Estimates for ideal, clean interfaces

film of Ti6Ge5(010) on titanium trialuminide (112)
functional: surrogate r2SCAN+rVV10
work of separation: 2.77 J m⁻²

film of cubic tantalum nitride (100) on hafnium dihydride (101)
functional: surrogate r2SCAN+rVV10
work of separation: 1.82 J m⁻²